Estimates from a network trained on simulations for known or invented materials (not simulated directly).

Calculations on triclinic CuC4N10H10Br2 (No. 2) with ML-r²SCAN+rVV10 shifted to the HSE06 gap yield a refractive index at 589 nm of 1.84. With ML-DFT-r2SCAN, we obtain for rhombohedral MoNi4Zr3 (No. 166) a zero point energy of 29.7 meV/atom. With ML-r²SCAN+U and HSE06, we obtain for cubic Al7Cr3FO13 (No. 219) a reflectance below the gap of 0.077. Calculations on tetragonal Mg5P2Te2 (No. 115) with ML-r²SCAN+rVV10 shifted to the HSE06 gap yield an onset of direct absorption at 1 per μm of 2.78 eV.